Estimates only: a machine-learned model predicted what each named method would give, and no value below is a calculation or measurement. Some random noise has been added.

For SiGe (F-43m) containing an empty Ge lattice site and the C_Si substitutional defect as nearest neighbours, we find the ML-predicted HSE06 binding energy (neutral pair relative to its separate neutral parts, positive if bound) to be -0.2 eV.
ML-predicted HSE06 pair binding energy (energy of the isolated neutral defects minus that of the neutral pair) for the nearest-neighbour pair of F at an interstitial site and the Nb_Ge substitutional defect in SiGe, ordered as zinc blende (the real alloy is random): 2.1 eV.
If you need the separation energy per unit area (after relaxation, impurity kept on the side that minimizes the energy) for Ti(0001) on Sr-ended SrHfO3(010) (orthorhombic perovskite structure) with O at 4.0 atoms per nm² where the two meet (remark: this method failed a lab check: a work of adhesion's change between two substrates), ML-predicted r2SCAN+rVV10 gives about 1.6 J/m².
For the work of separation (relaxed, with the impurity staying on whichever surface gives the lower energy) of the Ir(111)/tetragonal zirconia-type ZrO2(101) boundary decorated with O at an areal density of 4.4 nm^-2 (remark: this method failed a lab check: a work of adhesion's change between two substrates), ML-predicted r2SCAN+rVV10 yields 1.3 J/m2.
ML-predicted HSE06 predicts the capture energy (drop in energy on adding one neutral interstitial to the neutral cluster) for the Co_i defect trapped by a dopant-vacancy complex of composition N2V in Si (Fd-3m) to be 1.81 eV.
Q: What is the ML-predicted HSE06 binding energy (drop in energy from two distant neutral defects to one neutral pair) for the 1NN complex of a substitutional N atom with Bi at a site normally held by Si in silicon? A: 1.7 eV.
We report the ML-predicted r2SCAN+rVV10 work of separation (relaxed separated slabs minus the joined interface, per unit area, with the impurity on its preferred side) for Al3Sc(111) on FeB-type TiSi(001) with 13.5 atoms of Ti per square nanometre between them (remark: this method has passed no lab check, and failed one on pairs that react) as 3.3 J/m².
For a defect pair in InGaAs2 (P-4m2) with Mo substituting for In next to one Na atom in place of a host In atom (remark: all defects neutral), we find the ML-predicted HSE06 defect-defect binding energy to be 0.6 eV.
With ML-predicted r2SCAN, the relaxed separation work (lower of the values for leaving the impurity on the film or on the substrate) for an interface holding 0.67 ML of Cr between W(110) and Sc2O3(110) (bixbyite structure) (remark: not checked against measurements) is 2.2 J/m2.
With the ML-predicted r2SCAN functional, the film-substrate work of separation (including relaxation, with the impurity remaining on the surface where it is more stable) for Cu(001) deposited over 9.8 Cl atoms per square nanometre on B-ended aluminium diboride-type TaB2(0001) (remark: not checked against measurements) works out to 0.02 J/m².
ML-predicted r2SCAN+rVV10 | Cu(111)/aluminium diboride-type MgB2(10-11) with 4.4e14 Cl atoms per square centimetre between film and substrate (remark: this method has passed no lab check, and failed one on pairs that react) | impurity-modified work of separation | 0.50 J/m2
For the solute segregation energy (energy with the dopant at its preferred interface site less that with it in the semiconductor) for a single Ti interstitial at the interface between Ta2Si and Si(001) (remark: an idealized interface), the ML-predicted r2SCAN value is -1.6 eV.
Entry for the H interstitial directly beside Te at a site normally held by P in GaP: ML-predicted HSE06 pair binding energy (energy of the isolated neutral defects minus that of the neutral pair) = 0.5 eV.
The value we adopt for the ML-predicted r2SCAN interfacial segregation energy of an interface between ScIr2 and SiGe(110) containing Mo at an interstitial site (remark: an idealized interface) is -1.9 eV.
The short answer is that the ML-predicted r2SCAN+rVV10 relaxed separation energy per unit area for Mo(110) in contact with tetragonal zirconia-type ZrO2(001) across an interface containing 1.2e15 atoms/cm² of P (remark: this method failed a lab check: a work of adhesion's change between two substrates) is 0.3 J/m2.
The ML-predicted r2SCAN result for the relaxed separation work of Re(0001) on Mo2N(001) (anti-anatase structure) with an amount of Si equivalent to 1/3 ML where the two meet (remark: not checked against measurements) is about 3.0 J/m2.
